Estimated by a model fitted to DFT

estimated r2SCAN+rVV10 predicts that Pt2Si(112) grown on Sb2S3(100) (remark: this method failed a lab check: work of separation) has a work of separation of 0.9 J/m².